MgAg2As6Au12Se18 in No. 18, temp. 300 K
functional: ML-r2SCAN
heat capacity at constant volume (Cv): 1.60 MJ/(m³ K)

Mn2FeTaO6 in Cmmm, at 300 K
functional: ML-r2SCAN+U
heat capacity at constant volume (Cv): 2.92 MJ/(m³ K)

Na2SiOS2 in No. 14, temp. 300 K
functional: ML-r2SCAN
heat capacity at constant volume (Cv): 1.76 MJ/(m³ K)

Sr6CaZr(InO3)6 in R-3, at 300 K
functional: ML-r2SCAN
heat capacity at constant volume (Cv): 2.40 MJ/(m³ K)

NiMn3O8 in No. 166, temp. 300 K
functional: ML-r2SCAN+U+rVV10
heat capacity at constant volume (Cv): 2.75 MJ/(m³ K)

ZnAlSbTe in No. 41, temp. 300 K
functional: ML-r2SCAN+rVV10
heat capacity at constant volume (Cv): 1.34 MJ/(m³ K)

Al6In6Te6As5P3 in No. 1, temp. 300 K
functional: ML-r2SCAN+rVV10
heat capacity at constant volume (Cv): 1.38 MJ/(m³ K)

Ru2TiGe in Fm-3m, at 300 K
functional: ML-r2SCAN
heat capacity at constant volume (Cv): 2.79 MJ/(m³ K)

Ba3Ho2Cu2PtO10 in C2/m, at 300 K
functional: ML-r2SCAN
heat capacity at constant volume (Cv): 2.41 MJ/(m³ K)

Be2Ge2Sb3P in C2, at 300 K
functional: ML-r2SCAN
heat capacity at constant volume (Cv): 1.55 MJ/(m³ K)

ordered CaTe0.8Se0.2 in No. 5, temp. 300 K
functional: ML-r2SCAN+rVV10
heat capacity at constant volume (Cv): 1.28 MJ/(m³ K)

ordered MgSiAs1.5P0.5 in No. 5, temp. 300 K
functional: ML-r2SCAN
heat capacity at constant volume (Cv): 1.59 MJ/(m³ K)

Ca2WO3F4 in No. 9, temp. 300 K
functional: ML-r2SCAN
heat capacity at constant volume (Cv): 2.54 MJ/(m³ K)

LiTaF6 in No. 148, temp. 300 K
functional: ML-r2SCAN
heat capacity at constant volume (Cv): 2.59 MJ/(m³ K)

CsDy3Se5 in No. 62, temp. 300 K
functional: ML-r2SCAN+rVV10
heat capacity at constant volume (Cv): 1.35 MJ/(m³ K)

FeNbO2F4 in C2, at 300 K
functional: ML-r2SCAN+U
heat capacity at constant volume (Cv): 2.54 MJ/(m³ K)